A machine-learned model estimated all of the following values to approximate the stated functional; they are not calculations or measurements. Some random noise has been added.

Next is the 1NN complex of the Sr-on-Ga substitution with substitutional S on the As site in InGaAs2 (P-4m2), where surrogate HSE06 puts the pair dissociation energy (energy needed to split the neutral pair into isolated neutral defects) at 2.3 eV.
In surrogate HSE06, the pairwise binding energy associated with Sr substituting for Ge as a nearest neighbour of Ru at an interstitial site in Ge (Fd-3m) (remark: all defects neutral) is 2.3 eV.
For the binding energy of the added interstitial of an interstitial Al atom trapped by the vacancy-centred SiV cluster in Ge (Fd-3m) (remark: all defects neutral), surrogate HSE06 yields 6.20 eV.
For reference, the surrogate HSE06 pairwise binding energy for the first-neighbour pair formed by substitutional F and an interstitial Zn atom in Si (Fd-3m) (remark: all defects neutral) is 3.4 eV.
For substitutional Na on the Ge site directly beside Cr at an interstitial site in SiGe (F-43m), the surrogate HSE06 pair stabilization energy (energy saved by combining two neutral defects into a neutral complex) is 2.25 eV.
In this work, the energy of segregation (dopant at the optimal interface site minus dopant in the semiconductor) for Sb substituting for Si sitting between the Gd film and the Si(001) surface (remark: an idealized interface) at the surrogate r2SCAN level is about -1.6 eV.
According to surrogate HSE06, the association energy (energy released on pairing, with all species neutral) for a pair of adjacent defects in silicon comprising Br substituting for Si and one Pd atom in an interstitial position equals about 1.8 eV.
